# Estimates from a network trained on simulations (not calculations)

We ran ML-r2SCAN+rVV10 on 1L α-In<sub>2</sub>Se<sub>3</sub> (tetrahedral In down) on a Ti<sub>2</sub>CCl<sub>2</sub> electrode and found that its work per unit area to rigidly separate the interface is 0.2 J/m².
When crystalline V3Cr on amorphous ZrO2 is calculated with ML-DFT (r2SCAN) (remark: a learned potential made the glass), the unrelaxed W<sub>ad</sub> is 4.0 J/m².
We ran ML-r2SCAN with HSE06's shift on La<sub>0.31</sub>Zr<sub>0.3</sub>Si<sub>0.28</sub>Sr<sub>0.11</sub>O<sub>1.74</sub> glass (remark: a learned potential made the glass; this method failed a lab check) and found that its predicted E<sub>Tauc</sub> is 5.6 eV.
We ran ML-DFT (r2SCAN) on CaLa<sub>2</sub>Y<sub>6</sub> (space group P-1, no. 2) and found that its Drude plasma frequency is 1.5 eV.
When amorphous AlInO<sub>3</sub> on a 4H-SiC substrate is calculated with ML-r2SCAN with hybrid band edges (remark: a learned potential made the glass; this method failed a lab check), the band offset CBM(insulator) − CBM(semiconductor) is -1.4 eV.
When Rb<sub>3</sub>Po<sub>2</sub>Bi<sub>3</sub>Rh<sub>2</sub> (space group P-1, no. 2) is calculated with ML-r2SCAN+rVV10, the bulk elastic modulus is 23 GPa.
When CaYNiTaO<sub>6</sub> (space group Pc, no. 7) is calculated with ML-r2SCAN+rVV10, the bulk elastic modulus is 178 GPa.
We ran ML-DFT (r2SCAN) on hexagonal SnPt₂Tb(101̄1) (space group P6₃/mmc) and found that its surface energy is 1.4 J/m².
When a Pd (001) coating on RuB<sub>2</sub> (110) is calculated with ML-r2SCAN+rVV10 (remark: this method failed a lab check), the reversible work per unit area to separate the interface into two free surfaces is 4.2 J/m².
We ran ML-r2SCAN on a learned potential's paths on Se vacancy diffusion in indium(II) selenide (InSe) (space group C2/m, no. 12) (path: the easiest) and found that its diffusion barrier is 0.9 eV.
When the (110) surface of FPt<sub>8</sub> (space group I4/mmm, no. 139) is calculated with ML-DFT (r2SCAN), the workfunction is 5.8 eV.
We ran ML-r2SCAN+rVV10 with HSE06 band edges on an Ir (111) coating on SrF<sub>2</sub> (111) and found that its φ<sub>Bn</sub> is 4.3 eV.